Machine-learning estimates:

When CsTlSiS3 (C2/m) (at 300 K) is calculated with ML-r2SCAN+rVV10, the κ$_L$ (isotopically pure) is 0.48 W/m-K.
When ZnInAsS (Pmn2$_1$) (temperature: 300) is calculated with ML-DFT (r2SCAN), the average LTC at 300 K excluding isotope scattering, from r2SCAN Boltzmann transport calculations is 12.4 W/m-K.
We ran ML-DFT (r2SCAN) on SrAl$_2$O(BO$_3$)$_2$ (R-3c) (at a temperature of 300 K) and found that its κ$_L$ (isotopically pure) is 2.36 W/m-K.
We ran ML-DFT (r2SCAN) on Sr$_2$SnAs$_4$PdO$_{15}$ (Cc) (at a temperature of 300 K) and found that its κ$_L$ (isotopically pure) is 1.07 W/m-K.
When Sr2GaTaO6 (P21) (at 300 K) is calculated with ML-r2SCAN+U, the κ$_L$ (isotopically pure) is 3.8 W/m-K.
When CoGa$_2$Se$_4$ (I-4) (at a temperature of 300 K) is calculated with ML-DFT (r2SCAN), the κ$_L$ (isotopically pure) is 10.2 W/m-K.
When AgMg$_{15}$S$_{16}$ (I4/mmm) is calculated with ML-DFT (r2SCAN), the average LTC at 300 K excluding isotope scattering, from r2SCAN Boltzmann transport calculations is 5.7 W/m-K.
When LiSr$_2$O$_2$Cl (R-3m) (at a temperature of 300 K) is calculated with ML-DFT (r2SCAN), the κ$_L$ (isotopically pure) is 3.9 W/m-K.
When AgHg$_2$GaSe$_4$ (I-42m) (at a temperature of 300 K) is calculated with ML-DFT (r2SCAN), the κ$_L$ (isotopically pure) is 0.41 W/m-K.
When Y3(FeO3)Se3 (P-1) (at 300 K) is calculated with ML-DFT (r2SCAN), the κ$_L$ (isotopically pure) is 3.12 W/m-K.
When K$_2$AcPuO$_6$ (Fm-3m) (at a temperature of 300 K) is calculated with ML-DFT (r2SCAN), the κ$_L$ (isotopically pure) is 2.82 W/m-K.
We ran ML-DFT (r2SCAN) on Pt$_3$TiO$_8$ (P2$_1$/c) and found that its average LTC at 300 K excluding isotope scattering, from r2SCAN Boltzmann transport calculations is 26.6 W/m-K.
We ran ML-DFT (r2SCAN) on Tl$_2$V$_2$SbPO$_{12}$ (P2/m) and found that its average LTC at 300 K excluding isotope scattering, from r2SCAN Boltzmann transport calculations is 0.71 W/m-K.
When CoFeTeO$_6$ (P4$_2$nm) (at a temperature of 300 K) is calculated with ML-r2SCAN+U, the κ$_L$ (isotopically pure) is 22.1 W/m-K.
We ran ML-DFT (r2SCAN) on InB$_3$P$_4$ (I-42m) and found that its average LTC at 300 K excluding isotope scattering, from r2SCAN Boltzmann transport calculations is 49 W/m-K.
When Ba$_4$Nb$_2$O$_9$ (P321) (temperature: 300) is calculated with ML-DFT (r2SCAN), the average LTC at 300 K excluding isotope scattering, from r2SCAN Boltzmann transport calculations is 1.22 W/m-K.
We ran ML-r2SCAN+U on PbHf$_2$(WO$_4$)$_2$(OH)$_2$ (C2/m) (at a temperature of 300 K) and found that its κ$_L$ (isotopically pure) is 2.03 W/m-K.
When BaSr(CO$_3$)$_2$ (C2/c) (at a temperature of 300 K) is calculated with ML-DFT (r2SCAN), the κ$_L$ (isotopically pure) is 1.31 W/m-K.
We ran ML-DFT (r2SCAN) on CaV$_2$O$_6$ (C2/c) and found that its average LTC at 300 K excluding isotope scattering, from r2SCAN Boltzmann transport calculations is 1.83 W/m-K.
When GaIr2P2 (P3221) (at 300 K) is calculated with ML-DFT (r2SCAN), the κ$_L$ (isotopically pure) is 6.5 W/m-K.
We ran ML-DFT (r2SCAN) on Ag$_3$TiF$_7$ (P4) (at a temperature of 300 K) and found that its κ$_L$ (isotopically pure) is 0.66 W/m-K.
We ran ML-DFT (r2SCAN) on MnTi$_7$Si$_8$O$_{28}$ (P1) (at a temperature of 300 K) and found that its κ$_L$ (isotopically pure) is 6.2 W/m-K.
We ran ML-r2SCAN+rVV10 on LaY2ScTe6 (R3m) and found that its average LTC at 300 K excluding isotope scattering, from r2SCAN Boltzmann transport calculations is 1.71 W/m-K.
We ran ML-DFT (r2SCAN) on Hg$_3$Cd$_4$Te$_6$I$_2$ (Cm) (temperature: 300) and found that its average LTC at 300 K excluding isotope scattering, from r2SCAN Boltzmann transport calculations is 0.42 W/m-K.